Estimates, from a fitted model

# ML-estimated band gap [eV]; ML-estimated room-temperature thermal conductivity [W/(m K)]
Zn₀.₂₈Mn₂.₇₂O₄ (space group No. 141), 2.3 4.58
BiRb₄As₃Se₇, 1.1 0.435
Ba₁.₂Sr₀.₈YInSe₅ (space group No. 36), 2.3 0.66
Li₀.₂Zn₀.₆₆Ge₁.₃₄Ga₀.₈N₃ (space group No. 186), 3.2 14.1
SiC₀.₉N₀.₁, 2.8 82
WCs₂O₃, 1.9 1.83
AgMgPrP₂, 1.0 1.98
RhLaSr₃O₆, 2.4 1.48
Sn₂Na₃AsS₁₁, 2.3 1.07
Zn₀.₈₃Sr₀.₁₇S, 3.3 1.80
CaCu₃Ti₃.₄Fe₀.₆O₁₂, 1.5 2.95
CoFe₃Cu₂O₈, 1.3 5.2
Cu₁.₆₃₂Ni₀.₂₈₈Zn₀.₉₈Sn₀.₁₈Si₀.₈₅Se₄, 1.7 1.40
ZnLa₂SrO₅, 4.7 1.93
Bi₂Hg₃SnSe₈, 1.0 0.360
Zn2OsMoO7 (space group P21), 1.9 2.30
Dy₃Al₀.₅SiO₀.₁S₆.₉, 2.6 1.07
La₂Al₂CaO₇, 5.4 3.52
Se₂CdSn, 0.9 0.87
AgGaBa₄S₆, 2.9 0.80
Ca₃B₁.₉₆Al₀.₀₄N₄, 3.9 4.80
Cu₂ZnSr₀.₆₄Ge₀.₃₆S₄, 2.1 1.17
HgCsSbTe₃, 1.0 0.323
LiH₃S₂O₆ (space group No. 14), 6.8 1.46